According to ML-r2SCAN+U, Mg<sub>2</sub>CoPt<sub>4</sub> (space group C2/m) has a N(E<sub>F</sub>) of 0.408 per eV per atom.
At the ML-DFT (r2SCAN) level, Y<sub>2</sub>Zn<sub>2</sub>TaN<sub>5</sub> (space group Pm) (300 K) shows a lattice thermal diffusivity of 2.99 mm²/s.